At the ML-r2SCAN level, SrMgGeO4 (Pnma, no. 62) shows a mean linear CTE at 300 K of 10.1 10⁻⁶/K. At the ML-r2SCAN+rVV10 level, amorphous germanium boron hafnium oxynitride (B/(Ge+B+Hf) = 0.18, Hf/(Ge+B+Hf) = 0.16, N/(N+O) = 0.21) (remark: a learned potential made the glass) shows an E-modulus of 77 GPa. At the ML-GW (G₀W₀@r2SCAN) level, Na3Y3NpS8 (R-3m, no. 166) shows an estimated band gap Eg of 2.78 eV. According to ML-r2SCAN, a Nb5Si3/InAlAs2(110) stack has an interfacial energy σ of 1.31 J m-2. At the ML-HSE06 level, Cs16Ta7AsF56 (P4/mmm) shows an estimated band gap Eg of 6.35 eV. At the ML-r2SCAN with hybrid band edges level, a film of a-Al0.5Zr0.5O1.5N0.17 on InGaAs2 (remark: a learned potential made the glass; this method failed a lab check) shows a conduction-band offset (Al0.5Zr0.5O1.5N0.17 minus InGaAs2) of 2.51 eV. At the ML-r2SCAN+rVV10 with HSE06 band edges level, the calcite-type CaCO3(10−14)–TiN(001) interface shows an n-type Schottky barrier height of 2.23 eV. At the ML-r2SCAN level, ZrCo5B2 (Immm, no. 71) shows a bulk modulus B of 220 GPa. At the ML-r2SCAN level, a (100)-oriented surface of TiPb4Si2 (Pcca, no. 54) shows an electron work function of 3.93 eV. At the ML-r2SCAN with HSE06 band edges level, Mg on Al's site in Ca2Al2O5 (Ima2) (in the growth that favours it most) (remark: further charges may be stable) shows a formation energy with the Fermi level at midgap of -0.74 eV. According to ML-vdW-DF3-opt2, CaY2Te8Se2 (P-4m2, no. 115) has an estimated band gap Eg of 0.00 eV. At the ML-HSE06 with spin–orbit coupling level, the junction between Zn0.3125Cd0.6875Se and InAs0.1875P0.8125, coherently strained to (110)-oriented InSb (remark: this method failed a lab check) shows a valence-band offset (Zn0.3125Cd0.6875Se minus InAs0.1875P0.8125) of -0.49 eV. At the ML-r2SCAN with hybrid band edges level, a film of a-TaTbO4 on InGaAs2 (remark: a learned potential made the glass; this method failed a lab check; 4f levels left out) shows a conduction-band offset (TaTbO4 minus InGaAs2) of 2.55 eV. At the ML-r2SCAN level, Pd in dilute solid solution in chromium (Cr) (P63/mmc, no. 194) shows a heat of solution ΔH_sol from the pure element of 0.21 eV. At the ML-r2SCAN+rVV10 level, Fm-3m ThGe(100) grown on C2/m CuAl(001) (remark: this method failed a lab check) shows a separation work of 2.35 J m-2. At the ML-r2SCAN level, Al8Cu4Au5O16 (P-4, no. 81) shows a bulk modulus B of 157 GPa.